According to ML-HSE06 on a learned potential's paths, Sn migration by the interstitial mechanism in SnSe (Pnma) (charge: 2, path: the easiest) has a migration barrier of 0.23 eV. According to ML-HSE06 on a learned potential's paths, Se hopping between interstitial positions in ordered ZnTe0.75Se0.25 (P-43m, cubic) (path: the easiest) has a migration barrier of 0.69 eV. At the ML-HSE06 on a learned potential's paths level, Se hopping between interstitial positions in RbPrSe4 (rubidium praseodymium selenide) (P4/nbm, tetragonal) (ion charge: 2, path: the easiest) shows a migration barrier of 0.41 eV. At the ML-r2SCAN+rVV10 on a learned potential's paths level, S vacancy migration in arsenic trisulfide (Pnma, orthorhombic) (ion charge: -2, path: the easiest) shows a migration barrier of 0.62 eV. According to ML-r2SCAN on a learned potential's paths, Co vacancy migration in CoNi15 intermetallic (P4/mmm, tetragonal) (path: the easiest) has a migration barrier of 1.48 eV. At the ML-HSE06 on a learned potential's paths level, Sb vacancy migration in iron antimonate (Ama2, orthorhombic) (ion charge: 2, path: the easiest) shows a migration barrier of 2.33 eV. At the ML-r2SCAN on a learned potential's paths level, La vacancy migration in La2TiTl2V2O11 (P21/c, monoclinic) (ion charge: 3, path: the easiest) shows a migration barrier of 2.31 eV. According to ML-r2SCAN+rVV10 on a learned potential's paths, Cs hopping between interstitial positions in Cs2Ca2PtCl8 (cesium calcium platinum chloride) (P1, triclinic) (ion charge: 1, path: the easiest) has a migration barrier of 0.48 eV. According to ML-HSE06 on a learned potential's paths, O vacancy migration in beryllium oxide (P63mc, hexagonal) (ion charge: -2, path: the easiest) has a migration barrier of 2.24 eV. At the ML-HSE06 on a learned potential's paths level, vanadium vacancy migration in V3Nb6O11 (vanadium niobium oxide) (P212121, orthorhombic) (ion charge: 2, path: the easiest) shows a migration barrier of 1.62 eV. According to ML-r2SCAN on a learned potential's paths, Al vacancy migration in epsilon-Fe5Al8 (path: the easiest) has a migration barrier of 0.23 eV. According to ML-HSE06 on a learned potential's paths, Cu vacancy migration in RaCuYTe2Se (Cmcm, orthorhombic) (ion charge: 1, path: the easiest) has a migration barrier of 1.10 eV. According to ML-HSE06 on a learned potential's paths, Ru vacancy migration in low-temperature Ru2Ge3 (ion charge: 1, path: the easiest) has a migration barrier of 2.27 eV. At the ML-HSE06 on a learned potential's paths level, Bi hopping between interstitial positions in BiSnO2Br (Cmcm, orthorhombic) (ion charge: 2, path: the easiest) shows a migration barrier of 0.64 eV. At the ML-r2SCAN on a learned potential's paths level, Si vacancy migration in Ge5SiO12 (P-1, triclinic) (ion charge: 2, path: the easiest) shows a migration barrier of 3.31 eV. At the ML-HSE06 on a learned potential's paths level, Ba vacancy migration in barium zirconate (Pnma, orthorhombic) (ion charge: 2, path: the easiest) shows a migration barrier of 3.52 eV.